Estimates for ideal, clean interfaces

At the surrogate r²SCAN+rVV10 level, Pm-3m SrHg(100) on I4/m Zr5Te4(110) shows a work of separation of 1.11 J/m².
According to surrogate r²SCAN+rVV10, cubic Nb3Ge(100) on tetragonal Ba3TiS5(001) (remark: this method failed a lab check: work of separation) has a work of separation of 1.25 J/m².
At the surrogate r²SCAN+rVV10 level, BN(110) (zinc blende type) with an AgMg(110) overlayer (remark: this method failed its lab check) shows a work of separation of 0.99 J/m².
At the surrogate r²SCAN+rVV10 level, Ti-terminated 312 MAX-type Ti3AlC2(0001) with a Pb(111) overlayer (remark: this method has passed no lab check, and failed one on pairs that react) shows a work of separation of 2.69 J/m².